Output of a DFT surrogate for known or invented materials:

ML-DFT-r2SCAN run on NaMgCrO3(OF) (space group P212121, No. 19), 300 K finished: monoisotopic lattice thermal conductivity = 1.69 W m⁻¹ K⁻¹
ML-DFT-r2SCAN run on BaMn8SiW2O20 (space group Cm) finished: direction-averaged phonon thermal conductivity of the isotopically pure crystal at room temperature from the Boltzmann transport equation with r2SCAN = 2.45 W m⁻¹ K⁻¹
ML-DFT-r2SCAN run on Au2Pb/GaN(10-10) Schottky contact finished: interface energy E_int = 1.23 J m⁻²
ML-DFT-r2SCAN run on amorphous Al0.5Si0.31Sr0.14Y0.05O1.585 (remark: a learned potential made the glass) finished: formation energy per atom = -3.15 eV per atom